Output of a DFT surrogate for possibly hypothetical materials (not calculations)

## FrS$_{4}$Sb$_{2}$ in P-1, #2
ML-r2SCAN+rVV10 results
estimated electronic band gap: 1.56 eV

## GeK$_{2}$S$_{4}$Zn in Fddd, #70
ML-r2SCAN+rVV10 results
estimated electronic band gap: 3.05 eV